We used a machine-learned model to estimate what the named method would give for every value below; these are not calculations or measurements. Some random noise has been added.

Density functional theory with ML-estimated HSE06 puts the pair binding strength (energy by which the neutral pair lies below its separate neutral constituents) for a pair of adjacent defects in C comprising Co occupying one C site and one W atom in an interstitial position at about 4.42 eV.
Result for the W_i defect and a vacant O site side by side in monoclinic HfO2, ML-estimated HSE06 level, binding energy (separated minus paired, all defects neutral): about 1.8 eV.
The ML-estimated r2SCAN+rVV10 interfacial work of separation (both surfaces relaxed, impurity retained by the one that binds it more strongly) for Sb(0001)/TaN-ended Ta2N(-12-11) (ε-Fe2N structure) with 1.1e15 O atoms per square centimetre between film and substrate (remark: this method has passed no lab check, and failed one on pairs that react) is 0.59 J/m2.
Q: What is the ML-estimated r2SCAN interface segregation energy (lowest-energy interface site minus semiconductor bulk site) for LaGe on Si(001) with an interstitial W atom at the interface (remark: an idealized interface)? A: about -1.75 eV.
The segregation energy (negative when the best interface site is more stable than a site inside the semiconductor) obtained with ML-estimated r2SCAN for Al at an interstitial site located at the Si(111)/Mo (bcc) boundary (remark: an idealized interface) is -3.08 eV.
This section concerns the first-neighbour pair formed by the Cu-on-Mo substitution and a single P atom replacing S in MoS2 (P63/mmc) (remark: all defects neutral), whose binding energy in ML-estimated HSE06 is 0.3 eV.
Note that the ML-estimated HSE06 binding energy (separated minus paired, all defects neutral) for a single H atom replacing As as a nearest neighbour of the Cl_As substitutional defect in GaAs is 1.6 eV.
